## Ba2O(O2) (P4/nmm), interstitial O diffusion, ion charge: 2, path: the easiest
ML-r²SCAN on a learned potential's paths results
activation barrier for hopping: 0.93 eV

## Ba2TiAl8Sn2WO22 (P-1), neutral Va_Ba defect, Ba-rich
ML-r²SCAN+U results
energy of formation: 5.47 eV

## CrZr2Al8 (C2/m)
ML-r²SCAN results
shear modulus G: 72 GPa

## CuC6N6H4O2 bilayer
ML-r²SCAN+rVV10 results
remark: this method failed a lab check
work of separation W_sep: 0.263 J/m2

## amorphous Ge28Se54S18 (at.%)
ML-r²SCAN results
remark: a learned potential made the glass
ε(0): 7.08

## CrSiS3 (R-3)
ML-r²SCAN+rVV10 results
hole effective mass mh*: 2.33 m_e

## Y4Sc8AlPO22 (R-3)
ML-HSE06 results
predicted Eg: 5.63 eV

## amorphous Ti43Ge19Sb38 (at.%)
ML-r²SCAN+rVV10 results
remark: a learned potential made the glass
energy of formation: -0.21 eV/atom

## V2Sb24O41 (P222)
ML-r²SCAN results
electronic part of the relative permittivity (εel): 5.36

## Ti9Au11 (I4/m), (130) surface
ML-r²SCAN results
E_vac − EF: 4.10 eV

## Sr2CoWO6 (P21/c)
ML-r²SCAN+U results
B0: 148 GPa

## film of crystalline TiPt on a-HfO2
ML-r²SCAN results
remark: a learned potential made the glass
unrelaxed work of separation: 3.77 J/m2

## BaMnTeSe (R3m)
ML-r²SCAN+rVV10 results
remark: without LO-TO splitting
ω_max(Γ): 204 cm⁻¹

## Li2Mg7In4Ni3 (I4_1/amd)
ML-r²SCAN results
bulk resistivity at room temperature: 17.9 μΩ cm

## junction between indium arsenide and InxAl1−xAs (x = 0.4375) (substrate: GaSb(110))
ML-HSE06+SOC results
remark: this method failed a lab check
conduction band lineup (In0.4375Al0.5625As measured from InAs): 0.48 eV

## junction between CdxMg1−xTe (x = 0.6875) and InxAl1−xAs (x = 0.25) (substrate: CdTe(001))
ML-HSE06+SOC results
remark: this method failed a lab check
conduction band lineup (In0.25Al0.75As measured from Cd0.6875Mg0.3125Te): -0.55 eV